Provenance: each value below was estimated by a machine-learned model emulating the named method, and none was calculated or measured. Some random noise has been added.

The surrogate r2SCAN value of the segregation energy per dopant atom for a single Na interstitial at an interface site in the Sr/Si(001) stack (remark: an idealized interface) is -0.88 eV.
Estimated bulk-to-interface segregation energy for the W interstitial sitting between the YCu5 film and the Si(001) surface (remark: an idealized interface) (surrogate r2SCAN): about -2.09 eV.
For the Ge_Si substitutional defect where HfSn meets Si(001) (remark: an idealized interface), the bulk-to-interface transfer energy (dopant energy at the best interface site minus that in the semiconductor) expected from surrogate r2SCAN is about 0.19 eV.
Checked the surrogate r2SCAN segregation energy per atom (most stable interface position minus a position inside the semiconductor) for C on the Si sublattice at the junction of Ca and Si(110) (remark: an idealized interface) and got about -1.1 eV.
The predicted interface segregation energy (lowest-energy interface site minus semiconductor bulk site) for an interface between amorphous Al0.5Ca0.5O0.91N0.23 and Si3Ge(001) containing a single Al atom replacing Si (remark: an idealized interface; a learned potential made the glass), using surrogate r2SCAN, is -0.44 eV.
Method: surrogate r2SCAN; property: interfacial segregation energy; structure: interstitial Nb at the junction of HfN (rock salt) and Si(111) (remark: an idealized interface); value: -0.9 eV.
Evaluating the bulk-to-interface transfer energy (dopant energy at the best interface site minus that in the semiconductor) for a substitutional P atom at the Si(111) face beneath a layer of Ta2AlC (MAX phase) (remark: an idealized interface) with surrogate r2SCAN gives -1.2 eV.
Entry for Zn on a host lattice site at the interface of Ge(001) with an overlayer of Pt2Ge (Fe2P type) (remark: an idealized interface): surrogate r2SCAN best-site segregation energy (interface minus semiconductor interior) = about -0.7 eV.
Method: surrogate r2SCAN; property: energy of segregation (dopant at the optimal interface site minus dopant in the semiconductor); structure: the Sb/SiGe(001) interface with N on a host lattice site (remark: an idealized interface); value: -1.4 eV.
Using surrogate r2SCAN, we find that the best-site segregation energy for C on a host lattice site in the interfacial region of YSi/SiGe(110) (remark: an idealized interface) is about 0.3 eV.
We consider an interface between VGe2 (CrSi2 type) and SiGe(110) containing one C atom in an interstitial position (remark: an idealized interface), for which the surrogate r2SCAN segregation energy (minimum dopant energy over interface sites minus its energy within the semiconductor) is -2.91 eV.
With the surrogate r2SCAN functional, the energy of segregation (dopant at the optimal interface site minus dopant in the semiconductor) for the Cr_i defect at the interface between amorphous Dy0.9Si0.1O1.55 and SiGe(001) (remark: an idealized interface; a learned potential made the glass) works out to about -6.9 eV.
For the Sn-on-Si substitution at the junction of Pd5In3 and Si(111) (remark: an idealized interface), the surrogate r2SCAN segregation energy (dopant energy at the best interface site minus that inside the semiconductor) is -0.17 eV.
For one Ru atom in an interstitial position at the interface of Hf3Rh5 on Ge(001) (remark: an idealized interface), the dopant segregation energy at the surrogate r2SCAN level of theory is about -2.7 eV.
